Estimates, from a fitted model

# ML-estimated band-gap energy [eV]; ML-estimated thermal conductivity κ [W/(m K)]
Hg2.3Pb0.7AsS4Br | 2.2, 0.389
Cs3AgP4Se8 | 1.9, 0.56
CsZn3.4Cd0.6In5Te12 | 1.6, 0.94
TlBi0.95Sb0.05SeS | 0.26, 0.58
Co2VHO5 | 2.2, 2.96
SrRh2(As2O7)2 | 2.2, 3.17
Cs2Sn3Sb2S9.96O0.04 | 2.3, 0.63
Cs2SnBr5.34F0.66 | 2.8, 0.451
VON | 1.3, 9.5
Zn2PbO4 | 2.1, 4.27
CsPbI0.79Br2.21 | 2.2, 0.232
CsInIr3O8 | 0.33, 4.18
Ag2Fe3P4H4O16 | 3.0, 1.68
RbGd2KS4 | 3.7, 2.11
SrGdRbTe3 | 2.4, 1.07
P0.35C0.65 | 2.4, 45.8